crystal & space group & functional & electron effective mass m* [m₀] \\
\hline
CuCo$_2$O$_3$ & No. 160 & ML-r2SCAN+U+rVV10 & 1.55 \\
Sr$_5$PaN$_5$ & No. 12 & ML-DFT-r2SCAN & 0.38 \\
AgSc$_5$S$_8$ & No. 157 & ML-DFT-r2SCAN & 1.04 \\
AuAsI & No. 2 & ML-r2SCAN+rVV10 & 0.43 \\